Approximate values from a learned model (not simulated directly)

Task: estimate the ML-r2SCAN+rVV10 result for Au(111) on LiF(110) (rock salt structure) (remark: this method failed a lab check).
Answer: work of separation 0.49 J/m²